Machine-learning estimates.

the Al₀.₈₇₅Ga₀.₁₂₅As₀.₀₆₂₅Sb₀.₉₃₇₅–In₀.₂₅Al₀.₁₈₇₅Ga₀.₅₆₂₅Sb heterointerface grown on GaSb(001) was studied in ML-HSE06+SOC (remark: this method failed a lab check), where its VBO (Al₀.₈₇₅Ga₀.₁₂₅As₀.₀₆₂₅Sb₀.₉₃₇₅ relative to In₀.₂₅Al₀.₁₈₇₅Ga₀.₅₆₂₅Sb) equals -0.43 eV.
Within ML-DFT-r2SCAN, Na2CdHfO4 [I-4] is found to have an estimated band gap of 2.93 eV.
C on N's site in BaSiN2 [Cmce] was studied in ML-DFT-HSE06 (remark: further charges may be stable), where its (0/−) acceptor level above the valence band equals 1.42 eV.
The point defect Va_Cd⁰ in CsMg₆Ti₁₁Cd₃ZnB₃₀ [Cm, monoclinic] (Cd-rich) was studied in ML-DFT-r2SCAN, where its E_form equals 0.42 eV.